Estimates, from a fitted model

For each compound: ML-estimated total thermal conductivity [W/mK]; ML-estimated polycrystalline bulk modulus [GPa]; ML-estimated heat of formation [eV/atom]; ML-estimated polycrystalline shear modulus [GPa]; ML-estimated volume per atom [Å³ per atom]
CdZrO3 (cadmium zirconate) (space group Pnma): 3.36 170 -2.79 74 12.56
Cr2Te5: 2.96 39 -0.29 22.9 26.3
Mn6Te3PtSe5: 1.27 44 -0.60 21.2 22.7
Zn2P3Se9: 1.78 21 -0.33 9.3 25.2
Te3Rh: 10.6 80 -0.37 49.7 24.6
CdBr: 1.11 21 -0.80 9.0 29.2
Ge0.8Pb0.2S2: 1.45 25 -0.43 14.8 24.6
Ba3MgSb2F18: 1.35 38 -3.34 22.2 14.62
SrPtS3BiF: 0.95 51 -1.39 23.1 21.7
GePbSe2: 0.69 39 -0.41 14.8 26.1
Y2InO5: 6.7 150 -3.23 63 14.24
Sr9Mn4Sb9 (space group Pbam): 1.44 38 -0.92 23.8 32.2
MgMnBi2: 11.9 37 -0.19 21.2 26.6
Nb1.2Co0.969Mo1.8S6: 3.54 90 -0.95 52 16.68
In(W3Se4)2 (space group R-3): 1.60 44 -0.43 18.7 21.7
GdBi2IS4: 0.59 42 -0.97 21.7 26.3
RbMn3Br6Cl: 0.76 17 -1.40 7.9 29.6
Sb2O0.15Se2.85: 0.78 30 -0.29 14.6 26.7
NbAg0.99Pd0.01: 38.2 150 0.12 52 17.33
Be2Ge0.05Si0.95: 26.5 100 -0.08 102 11.82
KSbO2: 2.01 28 -1.68 15.6 19.14
Ag0.01Eu1.92Yb0.08Se3: 1.09 64 -1.96 25.4 26.0
MnGeSe3: 2.78 38 -0.55 18.7 23.6
CaHf3SnO9: 2.07 180 -3.39 89 12.24